Estimates for ideal, clean interfaces

[estimated r2SCAN+rVV10] film of I4/mcm pentamolybdenum trisilicide (100) on Fd-3m MgCu2(100): work of interfacial separation = 3.42 J m-2
[estimated r2SCAN+rVV10] film of Fm-3m copper(110) on Fd-3m lanthanum hafnate (110) (remark: this method failed a lab check: work of separation): work of interfacial separation = 0.89 J m-2